Estimates, from a fitted model

For each compound: ML-estimated band gap [electronvolts]; ML-estimated thermal conductivity [W/(m K)]; ML-estimated Debye θ [K]
EuHfTe3: 0.48 0.81 169
SiGa5S12Fe4: 1.50 2.44 305
hexagonal BaAlPO [P63mc, no. 186]: 2.46 4.01 360
O4PRh: 2.48 12.2 485
Sr2CdTeS6: 2.17 0.82 243
Ag0.98Cu0.02Br: 2.58 0.73 148
Si0.95Sb0.05: 0.89 26.8 532
Gd1.4Nd0.6O3: 5.08 2.33 368
Zn(ClO3)2: 6.94 1.63 272
AgCdPS3: 2.58 0.69 213
KLi2AsO4: 5.63 2.28 422
HfS2O6: 5.32 3.46 280
NiB2S4: 1.56 7.3 407
orthorhombic CsEuSnS4 [P212121, no. 19]: 1.72 1.07 173
NdI3O12: 3.43 2.05 282
FePb2O5: 1.43 2.35 292
La2O2.25S0.75: 4.44 5.3 361
CsSn2I5: 2.41 0.368 108
ZnInGaS4: 3.22 3.24 289
K0.04Tl1.96S: 1.16 0.63 104
P0.2As0.8PbSe3: 1.33 0.486 155
Br9K3Sb2: 2.48 0.407 141
NaLa2Nb0.9Ta0.1O6: 3.96 1.82 385
K3PO4: 6.10 1.57 339